Learned estimates of DFT results (not first-principles results):

Formula	Symmetry	Case	Method	γ_surf [J/m²]
Pt6Al2B	Fm-3m	(110) surface	ML-r²SCAN	1.43